AgCd$_2$AlTe$_4$ in Pm by ML-r2SCAN+rVV10 and r2SCAN → maximum e$_{31}$,f 0.170 C m⁻²